Learned estimates of DFT results (not calculations):

formula & theory & interface energy E_int [J m-2] \\
\hline
SnP₃ on top of In₂AsP (110) & ML-r2SCAN & 0.64 \\
TaSn2 on GaAs(001) & ML-r2SCAN & 0.85 \\
PtSn on c-BN(001) & ML-r2SCAN & 4.98 \\
ScPd₃ on top of GaN (10-10) & ML-r2SCAN & 0.85 \\
Hf₂Cu on top of 4H-SiC (000-1) & ML-r2SCAN & 0.98 \\
YPd3 on InGaP2(001) & ML-r2SCAN & 0.01 \\
Yb₃Ge₅ on top of 3C-SiC (001) & ML-r2SCAN & 1.95 \\
YB₁₂ on top of AlGaAs₂ (110) & ML-r2SCAN & 1.66 \\
PdAs2 on CdS(000-1) & ML-r2SCAN & 0.96 \\
V₃Rh on top of SiGe (001) & ML-r2SCAN & 0.58 \\
RhO₂ on top of BP (110) & ML-r2SCAN & -3.34 \\
PdGa5 on α-Ga2O3(0001) & ML-r2SCAN & 0.82 \\
ScCu on top of 3C-SiC (110) & ML-r2SCAN & 1.07 \\
Fe5Si3 on Si(110), with segregated Y & ML-r2SCAN & 1.06 \\
Mo on top of 6H-SiC (000-1) & ML-r2SCAN & 1.83 \\
PtPb₄ on top of ZnO (0001) & ML-r2SCAN & 0.98 \\